Calculated results with some random noise added

GeO2 [P42/mnm], S hopping via vacancies, rutile, on O's site, paired with a vacancy of O, charge +2; approximate r2SCAN; migration barrier (within the (0 0 1) plane) 2.02 eV
α-Al2O3, complex of substitutional Ca on the Al sublattice and Ge in place of one Al atom; approximate HSE06 (remark: some electrons of Ca_Al–Ge_Al(-3) may be the host's own; some electrons of Ca_Al–Ge_Al(-4) may be the host's own); transition level above valence band (-3/-4) 8.09 eV
wurtzite AlN, N vacancy beside B substituting for Al; approximate HSE06 (remark: B_Al–v_N can rearrange into a lower defect); binding energy of the pair in charge state +1 1.14 eV
bulk 2H-WSe2, complex of N in place of one Se atom and the W vacancy; approximate HSE06; -1/-2 thermodynamic level (from VBM) 0.84 eV
anatase TiO2, Y_Ti-H_i complex; approximate HSE06; binding energy with pair and constituents neutral 3.18 eV
wurtzite GaN, nearest-neighbor pair of interstitial F and a P_N substitution; approximate HSE06 (remark: F_i can rearrange into a lower defect); binding energy with pair and constituents neutral 0.2 eV
zinc-blende GaP, V_Ga-H_i complex; approximate HSE06 (remark: v_Ga can rearrange into a lower defect); defect-pair binding energy for v_Ga(-2) + H_i(+1) → v_Ga–H_i(-1) 2.35 eV
bixbyite In2O3, Mg_In-Mo_In complex; approximate HSE06; binding energy (positive if they attract) (between neutral defects) 2.68 eV
HfZrO4 [Pc], Al on Hf's site next to Al on Zr's site, an ordered alloy; approximate HSE06; pair binding energy at total charge -2 0.12 eV
wurtzite ZnO, first-neighbour pair formed by S occupying one O site and Sn on the Zn sublattice; approximate HSE06; binding energy (attraction positive) for S_O(0) + Sn_Zn(+1) + e⁻ → S_O–Sn_Zn(0) 0.32 eV
zinc-blende GaSb [F-43m], Zn in place of one Ga atom next to the Ga vacancy; approximate HSE06; (-3/-4) level measured from the valence band maximum 0.78 eV
bixbyite Y2O3, Ge on Y's site next to N on O's site; approximate HSE06; complex binding energy for total charge +1 0.77 eV
polar orthorhombic HfO2, N on O's site next to Ti on Hf's site; approximate HSE06; complex binding energy for total charge -5 -0.08 eV
silicon, gold atom occupying a silicon site; approximate HSE06 (remark: at or just beyond a band edge in HSE06); -1/-2 transition level relative to the CBM (downward) -0.28 eV
monoclinic ZrO2 [P21/c], nearest-neighbor pair of a vacant Zr site and a V_O vacancy; approximate HSE06 (remark: the host may rearrange around v_O–v_Zr(0)); location of ε(0/-2) above the valence band edge 1.34 eV
cubic BN, vacancy of B next to a vacancy of N; approximate HSE06; +2/+1 transition level relative to the CBM (downward) 4.28 eV
In0.5Ga0.5As, with In and Ga in alternate (001) planes (the real alloy is mostly random), Br_i(+1); approximate HSE06; hopping barrier for long-range diffusion (within the (0 0 1) plane) 1.16 eV
Si3N4, He atom at an interstitial site in the 0 charge state, β-phase; approximate r2SCAN; activation energy for migration (along [0 0 1]) 0.13 eV
bulk 2H-MoS2, substitutional Ti on the Mo site directly beside P substituting for S; approximate HSE06; fixed-charge binding energy (q = -1) -0.01 eV
YOF [R-3m], Na on interstitial sites with charge +1, rhombohedral; approximate HSE06; kinetic barrier to long-range diffusion (within the (0 0 1) plane) 3.74 eV
LaAlO3, H(i)(+1), rhombohedral; approximate r2SCAN; kinetic barrier to long-range diffusion (in all three dimensions) 0.22 eV
zinc-blende InP, beryllium on the indium site paired with tin substituting for indium; approximate HSE06; binding energy at E_F = the conduction band's bottom 0.52 eV
rock-salt MgO, complex of aluminum substituting for magnesium and a vacancy on the magnesium site; approximate HSE06; ε(+1/0) referenced to the valence band edge 0.5 eV
zircon (ZrSiO4), La_Zr-N_O pair; approximate HSE06; binding energy in the neutral charge state 1.4 eV